Neural-network predictions for possibly hypothetical materials.

formula, symmetry, theory, formation energy with spin-orbit coupling [eV/atom]
AsOCu, "P4/nmm, tetragonal", ML-r2SCAN, -0.5
PaCr2In3S6, "P63/mmc, hexagonal", ML-r2SCAN, -1.0
Sn2Au6Ca, "C2/m, monoclinic", ML-r2SCAN, -0.3
AlCo2Hf, "P4/mmm, tetragonal", ML-r2SCAN, -0.5
CeMn4Al8, I4/mmm, ML-r2SCAN, -0.4
MgKRbCl4, "Pnma, orthorhombic", ML-r²SCAN+rVV10, -2.2
Ba2Au9Sr, "Pmmm, orthorhombic", ML-r2SCAN, -0.6
HfSrGe, "I4/mmm, tetragonal", ML-r2SCAN, -0.5
TaCaGe, "I4/mmm, tetragonal", ML-r2SCAN, -0.4
Be3W, "P-3m1, trigonal", ML-r2SCAN, -0.1
Cs5ICl4, "I4/m, tetragonal", ML-r²SCAN+rVV10, -2.2
SnTiSr2O6, "C2/m, monoclinic", ML-r²SCAN+U, -3.0